Estimated by a model fitted to DFT

[ML-estimated hybrid DFT (HSE06)] rhombohedral LaAlO3 [R-3c], Mg on Al's site next to Si on O's site (remark: shallow levels aren't counted): ε(2-/3-) − E_v = 3.95 eV
[surrogate hybrid DFT (HSE06)] cubic diamond (carbon), defect pair of a substitutional aluminum impurity and nitrogen in an interstitial position (remark: shallow levels aren't counted): ε(+/0) − E_v = 0.76 eV
[ML-predicted hybrid DFT (HSE06)] zinc-blende GaP [F-43m], S on P's site next to Se on P's site: binding energy E_b for Fermi energy at the valence band edge (positive if bound) = -0.34 eV
[ML-predicted hybrid DFT (HSE06)] 2H-moly disulfide [P6_3/mmc], defect pair of a substitutional rhenium impurity at the molybdenum site and a substitutional rhenium impurity at the molybdenum site: binding energy E_b for Re_Mo^× + Re_Mo^• -> (Re_Mo-Re_Mo)^• (positive if bound) = 0.03 eV
[estimated hybrid DFT (HSE06)] zinc-blende SiGe [F-43m], Ru on Si's site next to interstitial O, an ordered alloy (remark: shallow levels aren't counted): ε(0/-) − E_v = 0.97 eV
[ML-hybrid DFT (HSE06)] cubic yttrium sesquioxide [Ia-3], defect pair of a substitutional copper impurity at the yttrium site and copper in an interstitial position: binding energy E_b for Cu_Y′′ + Cu_i^• -> (Cu_Y-Cu_i)′ (positive if bound) = 1.48 eV
[ML-hybrid DFT (HSE06)] zinc-blende indium monophosphide, defect pair of a substitutional arsenic impurity at the indium site and a substitutional arsenic impurity at the indium site: binding energy E_b for Fermi energy at mid-gap (positive if bound) = 0.34 eV
[surrogate hybrid DFT (HSE06)] elemental silicon-I, defect pair of a substitutional iodine impurity and a substitutional tin impurity (remark: shallow levels aren't counted): ε(2+/+) − E_v = 0.65 eV
[ML-estimated DFT (r2SCAN)] Al2O3 [C2/m], Ta migration by the interstitial mechanism, θ-phase, charge +2: migration barrier = 1.11 eV
[ML-hybrid DFT (HSE06)] sinoite (disilicon dinitride oxide), defect pair of a substitutional fluorine impurity at the nitrogen site and vanadium in an interstitial position: binding energy E_b for Fermi energy at the valence band edge (positive if bound) = -2.55 eV
[ML-estimated hybrid DFT (HSE06)] m-hafnium(IV) oxide, defect pair of hydrogen in an interstitial position and lithium in an interstitial position (remark: shallow levels aren't counted): E_c − ε(2+/0) = 1.98 eV
[surrogate DFT (r2SCAN)] 4H-carborundum, diffusion of the Fe_C-Vac_C complex, doubly positive: migration barrier = 5.48 eV
[ML-estimated DFT (r2SCAN)] zircon-type hafnium(IV) silicate, B_i migration, singly positive: migration barrier = 1.25 eV
[ML-predicted hybrid DFT (HSE06)] In2O3 [Ia-3], Ta migration by the interstitial mechanism, bixbyite, charge +2: migration barrier = 1.88 eV
[ML-hybrid DFT (HSE06)] hexagonal gallium mononitride, defect pair of a substitutional carbon impurity at the gallium site and a substitutional calcium impurity at the gallium site: binding energy E_b for neutral pair from neutral constituents (positive if bound) = 3.88 eV
[surrogate hybrid DFT (HSE06)] monoclinic zirconium(IV) oxide, defect pair of a substitutional indium impurity at the zirconium site and vanadium in an interstitial position: binding energy E_b for In_Zr′ + vanadium_i^× -> (In_Zr-vanadium_i)′ (positive if bound) = 0.27 eV